Machine-learning estimates, not calculations

formula, space group, case, method, remark, result
alpha-quartz SiO2, P3221, complex of Ca on the Si site and substitutional Y on the Si sublattice, ML-estimated HSE06, -, neutral complex dissociation energy 2.36 eV
4H-SiC, -, B occupying one Si site adjacent to Cu at an interstitial site, ML-predicted HSE06, -, association energy for B_Si(-1) + Cu_i(+1) → B_Si–Cu_i(0) 1.47 eV
monoclinic HfO2, -, Mo on Hf's site next to W on Hf's site, ML-predicted HSE06, shallow levels aren't counted, energy of the +3/+2 transition above the valence band top 2.53 eV
cubic Sc2O3, Ia-3, one Li atom in place of a host Sc atom and the Cd-on-Sc substitution side by side, ML-predicted HSE06, shallow levels aren't counted, transition level below conduction band (0/-1) 4.52 eV
zinc-blende BAs, -, Nb on B's site next to interstitial H, ML-predicted HSE06, shallow levels aren't counted, +1/0 ionization level above the VBM 1.12 eV
silicon, -, "nearest-neighbor pair of an extra, interstitial manganese atom and platinum on the silicon site", surrogate HSE06, shallow levels aren't counted, ε(+2/+1) above the valence band maximum 0.04 eV
alpha-quartz GeO2, P3121, complex of carbon at an oxygen site and a Hf_Ge substitution, estimated HSE06, -, binding energy (positive if they attract) (C_O(0) + Hf_Ge(0) → C_O–Hf_Ge(0)) -0.55 eV
bulk 2H-WSe2, -, Te at a Se site beside In in place of one W atom, surrogate HSE06, -, binding energy (attraction positive) for In_W(0) + Te_Se(0) → In_W–Te_Se(0) 0.14 eV
ZrSiO4, I41/amd, "S migration by the vacancy mechanism, zircon-type, on O's site, paired with a vacancy of O, charge +2", estimated HSE06, -, energy barrier for diffusion (excluding formation) 2.47 eV
zinc-blende GaSb, F-43m, H_i interstitial beside In in place of one Ga atom, ML-predicted HSE06, shallow levels aren't counted, transition level below conduction band (+1/-1) 0.28 eV
bixbyite Y2O3, -, complex of a Mo_Y substitution and zinc replacing an yttrium atom, ML-estimated HSE06, -, binding energy (attraction positive) for Mo_Y(+3) + Zn_Y(-1) → Mo_Y–Zn_Y(+2) 1.33 eV
Ge, Fd-3m, "Fe migration by the vacancy mechanism, diamond-cubic, on Ge's site, paired with a vacancy of Ge, charge 0", ML-estimated HSE06, -, migration barrier 0.95 eV
wurtzite AlN, -, Mn on Al's site next to interstitial N, ML-predicted HSE06, -, "binding energy, neutral complex from neutral partners 1.7 eV"
zinc-blende ZnSe, F-43m, complex of Mg on the Zn sublattice and the Fe interstitial at nearest-neighbour separation, ML-estimated HSE06, shallow levels aren't counted, transition level for +1/0 relative to the VBM 1.63 eV
zinc-blende GaP, -, Zr on Ga's site next to interstitial K, ML-estimated HSE06, shallow levels aren't counted, transition level above valence band (+1/0) 1.7 eV
ZnO, P63mc, "interstitial Mn diffusion, wurtzite, charge +1", surrogate r2SCAN, -, diffusion barrier 0.73 eV
wurtzite GaN, -, Se_N + V_N complex [+2], ML-estimated r2SCAN, -, migration enthalpy 4.25 eV
"Hf0.5Zr0.5O2 in hafnia's polar orthorhombic form, with Hf and Zr in alternate (001) planes", -, Ta_Zr-O_i complex, ML-estimated HSE06, -, complex binding energy with E_F at mid-gap 0.43 eV
SiGe, F-43m, "C on interstitial sites with charge -2, ordered zinc-blende", ML-predicted r2SCAN, -, migration enthalpy 0.95 eV
"In0.5Ga0.5As, with In and Ga in alternate (001) planes (the real alloy is mostly random)", -, substitutional Al on the Ga sublattice next to substitutional Si on the In sublattice, surrogate HSE06, -, association energy for Al_Ga(0) + Si_In(+1) → Al_Ga–Si_In(+1) -0.02 eV
In2O3, -, "interstitial Lu atoms with charge +3, bixbyite", surrogate r2SCAN, -, migration energy 1.89 eV
theta-Al2O3, C2/m, In at a site normally held by Al and Fe substituting for Al side by side, ML-predicted HSE06, shallow levels aren't counted, "-1/-2 level, VBM-referenced 6.45 eV"
monoclinic ZrO2, P21/c, Ba_Zr-Cl_O complex, surrogate HSE06, shallow levels aren't counted, +1/-1 level below the conduction band minimum 3.74 eV
InGaZnO4, P2/m, "nearest-neighbor pair of substitutional Sr on the In sublattice and Sn at a Ga site, an ordered alloy", ML-HSE06, -, "complex binding energy, Sn_Ga(+1) + Sr_In(0) → Sn_Ga–Sr_In(+1) 0.05 eV"
ZB GaAs, -, Mn on Ga's site next to interstitial Be, ML-estimated HSE06, -, charge-conserving binding energy for Mn_Ga(-1) + Be_i(+2) → Mn_Ga–Be_i(+1) 1.07 eV
rock-salt MgO, -, Ti_Mg + V_Mg complex in the -2 charge state, ML-predicted r2SCAN, -, migration barrier 2.54 eV
β-Ga2O3, -, Si_O-H_i pair, ML-HSE06, -, charge-neutral pair binding energy 1.49 eV
2H-WS2, P63/mmc, C on S's site next to Hf on W's site, ML-estimated HSE06, -, binding energy (positive if they attract) (C_S(0) + Hf_W(0) → C_S–Hf_W(0)) 0.51 eV
rutile SnO2, -, Al_Sn-Si_Sn pair, ML-HSE06, shallow levels aren't counted, transition level above valence band (0/-1) 1.2 eV
zinc-blende AlAs, -, Mg on Al's site next to O on As's site, ML-HSE06, -, fixed-charge binding energy (q = -1) 1 eV
β-Si3N4, -, complex of interstitial Fe and interstitial O, ML-HSE06, -, "complex binding energy, Fe_i(+1) + O_i(-1) → Fe_i–O_i(0) 2.14 eV"
bulk 2H-MoS2, -, La on Mo's site next to Ti on Mo's site, ML-predicted HSE06, shallow levels aren't counted, thermodynamic -1/-2 level above the valence band 1 eV